Surrogate-model predictions

1. film of orthorhombic CoAsS (010) on trigonal BaSb₂O₆ (101̄2): surrogate r²SCAN+rVV10 work of separation 0.96 J/m²
2. Y (0001)/TiSi-terminated Ti₅Si₃ (101̄1) (Mn5Si3 type) interface: surrogate r²SCAN+rVV10 (remark: this method has passed no lab check, and failed one on pairs that react) work of separation 2.89 J/m²
3. film of trigonal PtSe₂ (0001) on B2 TiRe (100): surrogate r²SCAN+rVV10 work of separation 2.78 J/m²
4. R-3m Bi(0001) on Cmce KO(110): surrogate r²SCAN+rVV10 (remark: this method failed a lab check: work of separation) work of separation 0.37 J/m²
5. film of tetragonal CoPt (001) on cuprite Cu₂O (110): surrogate r²SCAN+rVV10 (remark: this method failed a lab check: work of separation) work of separation 2.43 J/m²
6. Fm-3m HoS(100) on Pm-3m LaZn(100): surrogate r²SCAN+rVV10 work of separation 1.61 J/m²
7. film of cubic ZnS (110) on hexagonal Na₃Sb (101̄0): surrogate r²SCAN+rVV10 work of separation 0.45 J/m²
8. film of cubic La (100) on hexagonal BeO (101̄0): surrogate r²SCAN+rVV10 (remark: this method failed a lab check: work of separation) work of separation 1.01 J/m²
9. RuAl (110)/La₂SiO₅ (100) (X1 oxyorthosilicate type) interface: surrogate r²SCAN+rVV10 (remark: this method failed a lab check: a work of adhesion's change between two substrates) work of separation 1.12 J/m²
10. film of orthorhombic NiSi (111) on cubic TmMg (110): surrogate r²SCAN+rVV10 work of separation 3.37 J/m²
11. film of cubic NiMnSb (110) on tetragonal TaMoN (001): surrogate r²SCAN+rVV10 work of separation 1.84 J/m²
12. film of orthorhombic FeAl₃Si₂ (110) on SiC (110) [F4̄3m]: surrogate r²SCAN+rVV10 (remark: this method failed a lab check: work of separation) work of separation 2.8 J/m²
13. film of orthorhombic V₃B₄ (001) on tetragonal ZrO₂ (100): surrogate r²SCAN+rVV10 (remark: this method failed a lab check: work of separation) work of separation 2.37 J/m²
14. film of fcc Ag (110) on fcc Pd (111): surrogate r²SCAN+rVV10 work of separation 2.77 J/m²
15. film of rhombohedral Ni₃C (101̄4) on bcc Cs (100): surrogate r²SCAN+rVV10 work of separation 1.13 J/m²
16. film of tetragonal Mo₅Si₃ (110) on tetragonal HfH₂ (112): surrogate r²SCAN+rVV10 work of separation 2.93 J/m²